Neural-network predictions for materials that may not exist

- P63/mmc Tm(0001) on I-42m Cu2ZnGeS4(001): ML-r2SCAN+rVV10 with HSE06 band edges (remark: this method failed a lab check; 4f levels left out) n-type Schottky barrier height 0.9 eV
- lutetium tantalate (010) contacted by nickel disilicide (111): ML-r2SCAN+rVV10 with HSE06 band edges (remark: this method failed a lab check) n-type Schottky barrier height 0.6 eV
- copper cadmium tin sulfide (103) contacted by thorium monophosphide (100): ML-r2SCAN+rVV10 with HSE06 band edges (remark: this method failed a lab check) n-type Schottky barrier height 0.2 eV
- KNdS$_2$(10$\bar{1}$4) contacted by tetrairon nitride (100): ML-r2SCAN+rVV10 with HSE06 band edges (remark: this method failed a lab check; 4f levels left out) n-type Schottky barrier height 0.6 eV